Machine-learning estimates, not calculations

Task: estimate the estimated HSE06 result for the Te_Si-Fe_i complex in β-SiC (remark: shallow levels aren't counted).
Answer: ε(+2/+1) − E_V 2.08 eV

Q: What does ML-HSE06 give for a K_Hf substitution next to interstitial O in monoclinic HfO2?
A: The binding energy for K_Hf(-1) + O_i(0) → K_Hf–O_i(-1) is 1.57 eV.